Crystal & Space group & Functional & Result \\
\hline
monoclinic Sc$_3$Cu$_2$RbSe$_6$ & C2/m, no. 12 & ML-HSE06 & predicted fundamental gap including spin–orbit effects 1.41 eV \\
C13H15FN2Zr2 & C2/c & ML-r2SCAN + spin-orbit coupling & spin-splitting strength α in the conduction band 0.0000 eV Å \\